ML-DFT-r2SCAN predicts that Pt4Ni3Zn7Al2Y in P4/mmm has a unscreened plasma energy of free electrons of 4.94 eV.